Al1 Ba1 La1 O4 [No. 19] was studied in ML-r²SCANh (remark: without LO-TO splitting), where its highest phonon wavenumber at q = 0 (without LO–TO splitting) equals 805 1/cm.
Within ML-GGA-PBEsol, Al1 S2 Tl1 [No. 166] (remark: without LO-TO splitting) is found to have a highest phonon wavenumber at q = 0 (without LO–TO splitting) of 386 1/cm.
gallium orthoborate [No. 167] was studied in ML-r²SCANh (remark: without LO-TO splitting), where its highest phonon wavenumber at q = 0 (without LO–TO splitting) equals 1285 1/cm.
Zr3Ni4Mg4 [I-42m] was studied in ML-r²SCAN (remark: without LO-TO splitting), where its highest phonon wavenumber at q = 0 (without LO–TO splitting) equals 301 1/cm.
Within ML-r²SCAN, Be1 F3 Tl1 [No. 62] (remark: without LO-TO splitting) is found to have a highest phonon wavenumber at q = 0 (without LO–TO splitting) of 921 1/cm.
Cd5 O1 S4 [No. 36] was studied in ML-r²SCAN+rVV10 (remark: without LO-TO splitting), where its highest phonon wavenumber at q = 0 (without LO–TO splitting) equals 426 1/cm.
Ag2 Fe1 S4 Si1 [No. 82] was studied in ML-r²SCAN (remark: without LO-TO splitting), where its highest phonon wavenumber at q = 0 (without LO–TO splitting) equals 479 1/cm.
Within ML-r²SCAN, Ga1 O19 Ta7 [No. 188] (remark: without LO-TO splitting) is found to have a highest phonon wavenumber at q = 0 (without LO–TO splitting) of 989 1/cm.